According to ML-HSE06+SOC, AlAs0.125P0.875/Al0.5Ga0.5As on GaSb(001) (remark: this method failed a lab check) has an E_c(Al0.5Ga0.5As) - E_c(AlAs0.125P0.875) of 0.26 eV. According to ML-r2SCAN+rVV10, cesium sodium copper arsenide (CsNaCuAs) (P21/m) (calculated at 300 K) has a lattice thermal conductivity κ_pure of isotopically pure material of 1.02 W/(m K).